Estimates, from a fitted model

# ML-estimated bulk modulus B [GPa]; ML-estimated volume per atom [Å^3]; ML-estimated Debye temperature [kelvins]; ML-estimated energy of formation [eV atom⁻¹]; ML-estimated Young's modulus [gigapascals]
DyI$_{3}$O$_{9}$ = 45.2 15.22 250 -1.04 58
Bi1.68Sb0.32Te3 = 37.1 33.3 160 -0.15 49.0
Y7Ge39 = 76 20.0 330 -0.27 113
NaKMgH4 = 27.9 14.05 500 -0.33 51
Ba$_{2}$YCo$_{3}$O$_{7}$ = 111 13.49 360 -2.35 149
CuPt$_{2}$S$_{3}$ = 116 17.53 260 -0.38 97
Cd$_{2}$Si$_{0.9}$Ge$_{0.1}$O$_{4}$ = 124 12.52 380 -2.11 112
LaMn$_{0.39}$Ga$_{0.61}$O$_{3}$ = 161 12.10 430 -3.04 177
Co3(AsO4)2 = 90 11.90 410 -1.45 99
BaGe2Au2 (I4/mmm) = 72 22.2 220 -0.50 83
NaV(SiCl3)2 = 18.1 24.3 220 -1.47 22.8
Ba(NiSi$_{3}$)$_{4}$ = 122 15.18 530 -0.33 183
RbCr$_{3}$CdSe$_{6}$ = 56 23.3 220 -0.83 60
Sr$_{4}$Sn$_{2}$RuSe$_{2}$S$_{8}$ = 44.4 24.6 240 -1.40 56
Zn0.5Ca0.5H2TeO5 = 78 10.43 410 -1.53 100
Zn$_{3}$P$_{2}$Se$_{8}$ = 36.9 24.3 220 -0.46 48.5
Ca$_{4}$NdCd$_{2}$ = 29.0 34.5 200 -0.25 34.0
Sr$_{0.9}$Cd$_{0.1}$O = 96 16.66 410 -2.90 136
Al$_{2}$Si$_{0.935}$H$_{0.408}$O$_{4.36}$F$_{1.64}$ = 154 9.35 810 -3.37 253
BaHfTe$_{3}$ = 43.3 33.3 170 -1.40 52
EuNi$_{3}$S$_{4}$ = 85 16.85 320 -0.95 99
WO$_{4}$ = 30.2 14.77 230 -1.57 55
Ti$_{6}$Ru$_{0.9}$Fe$_{0.1}$SiCo$_{4}$ (P6$_{3}$/mmc, No. 194) = 177 13.64 450 -0.55 211
Mg0.1Co0.9O = 173 9.75 520 -1.46 178